Surrogate-model predictions

- BAs [F-43m], chromium migration by the interstitial mechanism, zinc-blende, charge +1: ML-estimated r2SCAN diffusion barrier 1.91 eV
- alpha-quartz SiO2 [P3221], Ge on Si's site next to interstitial C: ML-HSE06 (remark: shallow levels aren't counted) (0/-1) level measured from the valence band maximum 5.28 eV
- CdTe [F-43m], 0 state of Si on the Cd site paired with a Cd vacancy, zinc-blende: estimated HSE06 migration barrier 2.06 eV
- α-Al2O3, 1NN complex of Ga substituting for O with substitutional P on the Al site: surrogate HSE06 binding energy (positive if they attract) (Ga_O(+3) + P_Al(+2) → Ga_O–P_Al(+5)) -0.91 eV
- HfZrO4 [Pc], Be_Hf-Fe_i pair, an ordered alloy: ML-predicted HSE06 energy lowering upon pairing, Be_Hf(-1) + Fe_i(+3) → Be_Hf–Fe_i(+2) 2.92 eV
- tetragonal SrTiO3, Sb on the Ti sublattice adjacent to La on the Sr sublattice: estimated HSE06 (remark: shallow levels aren't counted) location of ε(+2/+1) above the valence band edge 3.37 eV
- B4 ZnO, La_Zn-Te_O pair: ML-HSE06 (remark: shallow levels aren't counted) location of ε(+2/+1) above the valence band edge 0.19 eV
- wurtzite GaN, Sn substituting for Ga immediately neighbouring one Be atom in an interstitial position: estimated HSE06 (remark: shallow levels aren't counted) ε(+3/+1) measured down from the conduction band edge 0.56 eV
- zinc-blende AlAs, interstitial Li beside a N_As substitution: ML-estimated HSE06 binding energy for all-neutral constituents -0.04 eV
- α-Ge, interstitial N in the first coordination shell of interstitial Co: estimated HSE06 (remark: shallow levels aren't counted) transition level above valence band (+1/0) 0.12 eV
- cubic Y2O3 [Ia-3], single Li interstitial adjacent to one Ca atom in place of a host Y atom: estimated HSE06 (remark: shallow levels aren't counted) ε(+1/0) above the valence band maximum 0.36 eV
- SiGe, ordered as zinc blende (the real alloy is random), nearest-neighbor pair of Pt in place of one Si atom and P substituting for Ge: ML-HSE06 binding energy of the +1 complex 0.5 eV
- InGaZnO4 [P2/m], phosphorus at an indium site beside an arsenic atom occupying an oxygen site, an ordered alloy: ML-estimated HSE06 (remark: shallow levels aren't counted) ε(+3/+2) above the valence band maximum 1.28 eV
- β-Ga2O3, Zn_Ga substitutional defect as a nearest neighbour of an extra Cu atom between lattice sites: estimated HSE06 binding energy (positive if they attract) (Zn_Ga(0) + Cu_i(+2) → Zn_Ga–Cu_i(+2)) 0.59 eV
- rutile (TiO2), nearest-neighbour configuration of one C atom in an interstitial position and the Ti_i defect: ML-estimated HSE06 (remark: shallow levels aren't counted) +1/0 thermodynamic level below the CBM 0.26 eV
- sphalerite ZnSe, calcium at a zinc site paired with potassium in place of one zinc atom: estimated HSE06 (remark: shallow levels aren't counted) location of ε(0/-1) above the valence band edge 0.2 eV